Estimated by a model fitted to DFT

formula & functional & remark & result \\
\hline
CuAu(101)/HfO2(−111) (baddeleyite type) & ML-r2SCAN+rVV10 & this method failed a lab check: a work of adhesion's change between two substrates & reversible work per unit area to separate the interface into two free surfaces 0.86 J m-2 \\
Be(0001)/SiC(10−10) (4H type) & ML-r2SCAN+rVV10 & this method failed its lab check & reversible work per unit area to separate the interface into two free surfaces 2.69 J m-2 \\
P6222 NbGe2(10-11) on P21/c ZrO2(110) & ML-r2SCAN+rVV10 & this method failed a lab check: work of separation & work per unit area to separate the interface into two free surfaces 1.23 J m-2 \\
Ni3Si(100) [Pm-3m] on top of TiSi2(010) [Fddd] & ML-r2SCAN+rVV10 & - & work per unit area to separate the interface into two free surfaces 4.32 J m-2 \\
Ru(10-10) [P6_3/mmc] on top of ZnGa2O4(100) [Fd-3m] & ML-r2SCAN+rVV10 & this method failed a lab check: work of separation & work per unit area to separate the interface into two free surfaces 2.18 J m-2 \\
Fe(110) [Im-3m] on top of Ir(110) [Fm-3m] & ML-r2SCAN+rVV10 & - & work per unit area to separate the interface into two free surfaces 5.19 J m-2 \\
YSe(100) [Fm-3m] on top of InAs(100) [F-43m] & ML-r2SCAN+rVV10 & this method failed a lab check: work of separation & work per unit area to separate the interface into two free surfaces 1.02 J m-2 \\
TaIr3(111) [Pm-3m] on top of Si(100) [Fd-3m] & ML-r2SCAN+rVV10 & this method failed a lab check: work of separation & work per unit area to separate the interface into two free surfaces 3.65 J m-2 \\